# Learned estimates of DFT results for known or invented materials (not simulated directly)

formula & symmetry & case & functional & remark & ΔH$_{f}$ (E$_{F}$ = E$_{VBM}$ + E$_{g}$/2) [eV] \\
\hline
Y5O2NS4 & C2/m & S vacancy, in the growth that favours it most & ML-r2SCAN with HSE06 band edges & further charges may be stable & 0.6 \\